Machine-learning estimates, not calculations

Within ML-predicted hybrid DFT (HSE06), the (W(Zn)–La(Ga)) defect complex in InGaZnO4 (space group P2/m, #10) (an ordered alloy) (remark: shallow levels aren't counted) is found to have a (2+/+) thermodynamic transition level above the valence band edge of 2.68 eV.
Ag on Si's site next to Bi on Si's site in diamond cubic Si (space group Fd-3m) was studied in surrogate hybrid DFT (HSE06) (remark: shallow levels aren't counted), where its (0/-) thermodynamic transition level above the valence band edge equals 0.74 eV.
The (Se(O)–B(Hf)) defect complex in ferroelectric orthorhombic HfO2 was studied in estimated hybrid DFT (HSE06), where its association energy for B(Hf)^{-} + Se(O)^{4+} ⇌ (B(Hf)–Se(O))^{3+} (isolated defects minus complex) equals 4.29 eV.
The (Li(i)–Se(N)) defect complex in α-GaN was studied in ML-estimated hybrid DFT (HSE06), where its association energy for p-type limit, E_F = E_v (isolated defects minus complex) equals -0.35 eV.